Surrogate-model predictions for known or invented materials (not simulated directly).

cubic ScF3 (110) covered by cubic K2SnCl6 (110), lattice match 2
functional: ML-r2SCAN+rVV10 with HSE06 band edges
conduction offset (film less substrate): -2.31 eV

tetragonal AlInP2 (100) [zincblende (110)] covered by cubic CaO (100)
functional: ML-r2SCAN+rVV10 with HSE06 band edges
conduction offset (film less substrate): 1.22 eV

cubic Si (111) covered by cubic LiBr (100)
functional: ML-r2SCAN+rVV10 with HSE06 band edges
conduction offset (film less substrate): 1.94 eV

P-4m2 Ga2AsP(100) [zincblende (110)] on P63mc CdS(10-10)
functional: ML-r2SCAN+rVV10 with HSE06 band edges
conduction offset (film less substrate): 0.74 eV

orthorhombic Ca3GeO (011) covered by SiC (110) (F-43m)
functional: ML-r2SCAN+rVV10 with HSE06 band edges
conduction offset (film less substrate): -0.24 eV

P2/c GdTaO4(010) on I4/mmm Sr3Ti2O7(001)
functional: ML-r2SCAN+rVV10 with HSE06 band edges
remark: 4f levels left out
conduction offset (film less substrate): 0.04 eV

Pmc21 AlInN2(100) [wurtzite (11-20)] on R-3m La2GeI2(0001)
functional: ML-r2SCAN+rVV10 with HSE06 band edges
conduction offset (film less substrate): 1.31 eV

rhombohedral CuAlO2 (11-20) covered by tetragonal GeO2 (110)
functional: ML-r2SCAN+rVV10 with HSE06 band edges
conduction offset (film less substrate): -2.23 eV